# Neural-network predictions for real and hypothetical materials (not first-principles results)

| formula | method | remark | conduction band offset Ec(second layer) − Ec(first layer) [eV] |
|---|---|---|---|
| β-Ga2O3/β-Al0.25In0.5Ga1.25O3 on β-In0.25Ga1.75O3(−201) | an ML model of a dielectric-dependent hybrid + SOC | this method failed a lab check | 0.08 |